| crystal | functional | remark | mean coordination of the cations |
|---|---|---|---|
| a-Ta₀.₈₆Y₀.₀₈Ge₀.₀₆O₁.₀₃N₀.₉₁ | ML-r2SCAN+rVV10 | a learned potential made the glass | 5.4 |
| a-Nb₂O₅-Y₂O₃ (molar ratio 65:35) | ML-r2SCAN+rVV10 | a learned potential made the glass | 6.2 |
| amorphous Hf59La22Ti11Al8 oxide | ML-r2SCAN+rVV10 | a learned potential made the glass | 6.3 |
| amorphous Ni67Al33 oxide | ML-r2SCAN+rVV10 | a learned potential made the glass | 4.6 |
| amorphous Al78Mo22 oxynitride with 56% N | ML-r2SCAN+rVV10 | a learned potential made the glass | 4.4 |
| a-TiO₂-HfO₂-ZrO₂-Lu₂O₃ (molar ratio 45.2:25.8:21.5:7.5) | ML-r2SCAN+rVV10 | a learned potential made the glass | 6.2 |
| a-Si₀.₆₄Al₀.₃₆O₁.₃N₀.₃₅ | ML-r2SCAN+rVV10 | a learned potential made the glass | 4.1 |
| amorphous Si85La10B5 oxide | ML-r2SCAN+rVV10 | a learned potential made the glass | 4.1 |
| a-In₂O₃-SnO₂-Al₂O₃ (molar ratio 43.9:48.5:7.6) | ML-r2SCAN+rVV10 | a learned potential made the glass | 5.6 |
| a-Al₂O₃-P₂O₅-SiO₂ (molar ratio 78.3:10.4:11.3) | ML-r2SCAN+rVV10 | a learned potential made the glass | 4.5 |
| amorphous Si63P17Zn11Ca9 oxide | ML-r2SCAN+rVV10 | a learned potential made the glass | 4.2 |
| a-TeO₂-Nb₂O₅-Bi₂O₃ (molar ratio 75:18.1:6.9) | ML-r2SCAN+rVV10 | a learned potential made the glass | 4.7 |